Calculated results with some random noise added

Q: What does approximate HSE06 give for the Al vacancy with a single Sc atom replacing Al as its nearest neighbour in wurtzite AlN (P63mc) (remark: Sc_Al–v_Al can rearrange into a lower defect; v_Al can rearrange into a lower defect)?
A: The binding energy (positive if they attract) (Sc_Al(0) + v_Al(+1) → Sc_Al–v_Al(+1)) is 0.16 eV.

Task: estimate the approximate HSE06 result for N on the O sublattice adjacent to La at a site normally held by Zr in monoclinic ZrO2.
Answer: +3/+1 level below the conduction band minimum 3.6 eV

Q: What does approximate HSE06 give for the 1NN complex of a vacancy on the O sublattice with the Y_Hf substitutional defect in HfZrO4 (Pc) (an ordered alloy)?
A: The binding energy (positive if they attract) (Y_Hf(-1) + v_O(+2) → Y_Hf–v_O(+1)) is 0.78 eV.

Task: estimate the approximate HSE06 result for a Li interstitial beside Sr on the Hf site in monoclinic HfO2 (P21/c).
Answer: pair binding energy for a Fermi level at mid-gap 0.74 eV

Q: What does approximate r2SCAN give for Cl on interstitial sites [-1] in cubic BN (remark: The final single points moved r2SCAN's barrier by +0.13 eV, so it depends on the k-points, or on which electronic state a run finds; At the highest saddle the closed shell isn't the lowest electronic state; If the spin changes on the way, to 2 unpaired electrons, the barrier in r2SCAN in the smaller cell could be as low as 2.69 eV)?
A: The energy barrier for diffusion (excluding formation) (in all three dimensions) is 2.49 eV.

Task: estimate the approximate HSE06 result for a S atom occupying a P site beside a S atom occupying a P site in cubic GaP (remark: the host may rearrange around S_P–S_P(0)).
Answer: +2/0 thermodynamic level (from VBM) 1.38 eV

Task: estimate the approximate HSE06 result for Al on Si's site next to Be on Si's site in 4H-SiC (P63mc).
Answer: transition level for -1/-2 relative to the VBM 0.5 eV

Q: What does approximate HSE06 give for a nearest-neighbor pair of substitutional B on the C sublattice and Al in place of one C atom in diamond?
A: The pair binding energy at total charge -2 is -2.65 eV.

Task: estimate the approximate HSE06 result for the interstitial Fe atom carrying total charge +1 in zinc-blende GaAs (unpaired electrons: 3) (remark: The search reached its limit of time before it had tried every likely hop, so a lower path is likelier than usual).
Answer: migration enthalpy (in all three dimensions) 0.59 eV

Q: What does approximate HSE06 give for a complex of a boron atom occupying a gallium site and a C_N substitution in wurtzite GaN (remark: B_Ga–C_N(+4) has rearranged away from the named sites; B_Ga–C_N(+3) has rearranged away from the named sites)?
A: The CBM-referenced depth of ε(+4/+3) is 3.35 eV.

Q: What does approximate HSE06 give for the N_P-V_In pair in zinc-blende InP (remark: N_P–v_In(+3) can rearrange into a lower defect; the host may rearrange around N_P–v_In(+3); N_P–v_In can rearrange into a lower defect; v_In(0) can rearrange into a lower defect; the host may rearrange around v_In(0); v_In can rearrange into a lower defect)?
A: The fixed-charge binding energy for N_P(0) + v_In(0) + 3 h⁺ → N_P–v_In(+3) is 2.21 eV.

Task: estimate the approximate HSE06 result for a vacancy on the Al sublattice immediately neighbouring C at a site normally held by Al in alpha-Al2O3 (R-3c) (remark: the host may rearrange around v_Al(+1); v_Al can rearrange into a lower defect).
Answer: complex binding energy, C_Al(+1) + v_Al(+1) → C_Al–v_Al(+2) 1.4 eV

Task: estimate the approximate HSE06 result for As at a Si site next to a missing Ge atom in SiGe, ordered as zinc blende (the real alloy is random) (remark: As_Si–v_Ge(-1) can rearrange into a lower defect; As_Si–v_Ge(-2) can rearrange into a lower defect).
Answer: E_C − ε(-1/-2) -0.24 eV

Task: estimate the approximate HSE06 result for the Mg_Cu-V_O complex in cuprite Cu2O (remark: the host may rearrange around Mg_Cu(-1)).
Answer: energy released by the reaction Mg_Cu(-1) + v_O(0) → Mg_Cu–v_O(-1) 0.48 eV

Q: What does approximate HSE06 give for a single Ga atom replacing Si next to In substituting for Si in diamond cubic Si (Fd-3m)?
A: The E_B (neutral) is 0.48 eV.

Task: estimate the approximate HSE06 result for F on O's site next to Si on La's site in hexagonal La2O3.
Answer: binding energy associated with F_O(+1) + Si_La(+1) → F_O–Si_La(+2) 0.42 eV

Task: estimate the approximate HSE06 result for Be at a Ga site in β-Ga2O3.
Answer: transition level above valence band (+1/0) 0.44 eV

Task: estimate the approximate r2SCAN result for Co(i) [+3] in LiTaO3 (rhombohedral) (remark: At the highest saddle the closed shell isn't the lowest electronic state; If the spin changes on the way, to 2 unpaired electrons, the barrier in r2SCAN could be as low as 1.93 eV; If the spin changes on the way, to 2 unpaired electrons, the barrier in HSE06 could be as low as 1.76 eV; If the spin changes on the way, to 4 unpaired electrons, the barrier in r2SCAN in the smaller cell could be as low as 2.35 eV).
Answer: energy barrier for diffusion (excluding formation) (in all three dimensions) 3.37 eV

Q: What does approximate HSE06 give for the first-neighbour pair formed by substitutional N on the O site and Sn substituting for Si in α-quartz SiO2?
A: The depth of the +1/0 level below the CBM is 6.22 eV.